Neural-network predictions for possibly hypothetical materials (not simulated directly)

Ca3Co2O6 [I4/mmm], Ca migration by the vacancy mechanism, charge: 2, path: the easiest; ML-r2SCAN on a learned potential's paths; migration energy barrier: 0.92 eV
NiAlSe2 [P-4m2], Ni migration by the vacancy mechanism, charge: 1, path: the easiest; ML-r2SCAN+rVV10 on a learned potential's paths; migration energy barrier: 0.88 eV
Mg$_3$ZnS$_4$ [R3m, #160], zinc diffusion via vacancies, ion charge: 2, path: the easiest; ML-r2SCAN on a learned potential's paths; migration energy barrier: 1.06 eV
TiN [Fm-3m], N migration by the vacancy mechanism, path: the easiest; ML-r2SCAN on a learned potential's paths; migration energy barrier: 3.71 eV